| Formula | Space group | System | Method | Result |
|---|---|---|---|---|
| Ba₂AgGa₄Si₃ | #115 | - | ML-r2SCAN meta-GGA | reflectivity at 633 nm 56.4 % |
| Cu₂As₂C₂Se₆O | #99 | - | ML-r2SCAN meta-GGA | cohesion energy 3.65 eV per atom |
| Li₃AsOS₃ | #36 | at a temperature of 300 K | ML-r2SCAN meta-GGA | 100 × τ_4ph⁻¹/τ_total⁻¹ for heat-carrying modes 15.7 |
| CuNb₂S₆ | #71 | - | ML-r2SCAN+U | maximum spin moment within an atomic sphere 0.40 μ_B |